Lu4Si2SeO12 [P1] by ML-r2SCAN+rVV10 shifted to the HSE06 gap -> RI at 589 nm 1.89
Rb5Cl3Br2 [C2/m] by ML-r2SCAN shifted to the HSE06 gap + spin-orbit coupling -> RI at 589 nm 1.58
BaZr3ScAg7Se2S10 [P3c1] by ML-r2SCAN shifted to the HSE06 gap -> RI at 589 nm 3.19
Ge12H4Cl4Se4 [P2_1/c] by ML-r2SCAN+rVV10 shifted to the HSE06 gap -> RI at 589 nm 3.50